Properties predicted by machine learning for materials that may not exist (not first-principles results):

C<sub>3</sub>H<sub>2</sub>F<sub>3</sub>N [P2<sub>1</sub>/m] was studied in ML-r2SCAN meta-GGA, where its formation energy equals -0.77 eV/atom. BeSi<sub>4</sub>Sb<sub>6</sub> [P2] (temperature: 300) was studied in ML-r2SCAN+rVV10, where its mean lattice thermal conductivity with one isotope of each element at 300 K by the Boltzmann equation in r2SCAN equals 23.0 W/(m K). ZrC on AlGaN2(000-1) was studied in ML-r2SCAN meta-GGA, where its interface energy equals -0.12 J/m². Within ML-r2SCAN+D3, amorphous Sb22Ga4Se74 (remark: a learned potential made the glass) is found to have a formation energy of -0.10 eV/atom. Within ML-r2SCAN+rVV10, Ac2AgS [Cmcm] (remark: without LO-TO splitting) is found to have a highest zone-center phonon frequency of 206 cm-1. Migration of the Ca vacancy in Ca<sub>3</sub>LaC<sub>2</sub>N<sub>4</sub>F<sub>5</sub> [Cm] (ion charge: 2, path: the easiest) was studied in ML-HSE06 on a learned potential's paths, where its migration barrier equals 0.86 eV. Within ML-r2SCAN+rVV10 with HSE06 band edges, Al<sub>3</sub>Sc(111) deposited on YF<sub>3</sub>(010) (β-YF3 structure) is found to have an electron barrier of 3.18 eV. V<sub>8</sub>Te<sub>2</sub>RhS<sub>6</sub> [C2/m] was studied in ML-r2SCAN+rVV10, where its formation energy equals -1.00 eV/atom.